# Properties predicted by machine learning (not calculations)

With ML-r²SCAN+rVV10, we obtain for Mg₃Ga₂Te₆ (1 0 -2) [C2] a surface energy γ of 0.47 J m⁻². Calculations on Sr₅Sc₇AlRe₇Ge₇ (10-13) [P6₃mc] with ML-r2SCAN yield a surface energy γ of 1.22 J m⁻². With ML-r2SCAN, we obtain for W₂FeRh₉ (1 0 2) [P4/mmm] a surface energy γ of 2.76 J m⁻². With ML-r2SCAN, we obtain for the (110) surface of Ga2TcMn [Cmcm] a surface energy γ of 1.44 J m⁻².